Surrogate-model predictions

We ran ML-predicted r2SCAN on the interstitial Ge atom [0] in garnet Y3Al5O12 and found that its kinetic barrier to long-range diffusion is 0.59 eV.

When Ru in interstitial configuration [+1] in HfO2 [Pca21] (polar orthorhombic) is calculated with ML-predicted r2SCAN, the migration barrier is 2.46 eV.

We ran estimated r2SCAN on Mn on interstitial sites carrying total charge +2 in ZrO2 [P42/nmc] (tetragonal) and found that its migration barrier is 2 eV.

When the interstitial W atom with charge +1 in ZnSe (zinc-blende) is calculated with ML-estimated r2SCAN, the rate-limiting migration barrier is 0.67 eV.

We ran ML-estimated HSE06 on migration of interstitial manganese in SnO [P4/nmm] (tetragonal, charge +2) and found that its migration barrier is 0.67 eV.

We ran estimated r2SCAN on substitutional Ti on the Zn sublattice diffusing with a Zn vacancy with charge -2 in ZnTe [F-43m] (zinc-blende) and found that its rate-limiting migration barrier is 1.37 eV.

When Mo(i)(+3) in ZnS (zinc-blende) is calculated with estimated r2SCAN, the kinetic barrier to long-range diffusion is 1.43 eV.

We ran ML-predicted r2SCAN on Mo_int(+1) in zinc-blende BAs and found that its migration barrier is 2.62 eV.

We ran ML-estimated r2SCAN on the Te_Au–V_Au complex in Au [Fm-3m] (fcc) and found that its diffusion barrier is 0.68 eV.

When interstitial Ta, q = +3 in La2O3 [P-3m1] (hexagonal) is calculated with ML-HSE06, the hopping barrier for long-range diffusion is 1.94 eV.

We ran ML-estimated r2SCAN on diffusing N interstitials carrying total charge -2 in AlAs [F-43m] (zinc-blende) and found that its migration barrier is 1.58 eV.

When Cl(Si) diffusing via V(Si) in fluorite-type CoSi2 is calculated with ML-estimated r2SCAN, the hopping barrier for long-range diffusion is 1.61 eV.

We ran estimated r2SCAN on interstitial magnesium diffusion in Al2O3 [R-3c] (corundum, charge 0) and found that its migration barrier is 1.81 eV.

We ran ML-predicted HSE06 on Mn_int with charge +3 in germanium and found that its long-range migration barrier is 0.63 eV.

We ran surrogate r2SCAN on the Mo interstitial carrying total charge +3 in ZnO (wurtzite) and found that its activation energy for migration is 1.21 eV.

We ran estimated r2SCAN on vacancy-mediated zirconium diffusion in GaN [P63mc] (wurtzite, on Ga's site, paired with a vacancy of Ga, charge -2) and found that its activation energy for migration is 2.43 eV.

We ran ML-estimated r2SCAN on As in interstitial configuration [+3] in BeO [P63mc] (wurtzite) and found that its migration enthalpy is 2.17 eV.

When W on interstitial sites carrying total charge +1 in SiC [P63mc] (4H) is calculated with surrogate HSE06, the migration energy is 2.64 eV.

We ran surrogate r2SCAN on Se_Ti bound to a nearest-neighbour Ti vacancy in TiC (rock-salt) and found that its migration energy is 5.25 eV.

When the +4 state of Mo_i in GeO2 (rutile) is calculated with ML-predicted HSE06, the energy barrier for diffusion (excluding formation) is 1.86 eV.

When diffusing W interstitials [0] in rhombohedral YOF is calculated with ML-predicted HSE06, the migration enthalpy is 1.71 eV.

We ran ML-predicted r2SCAN on P atom at an interstitial site [+3] in Cu2O [Pn-3m] (cuprite) and found that its migration barrier is 1.18 eV.

When interstitial Hf atoms in charge state +2 in CdTe [F-43m] (zinc-blende) is calculated with ML-predicted r2SCAN, the migration barrier is 1.3 eV.

We ran ML-predicted r2SCAN on the Se_O-V_O pair carrying total charge +2 in SiO2 [P3221] (α-quartz) and found that its migration energy is 3.75 eV.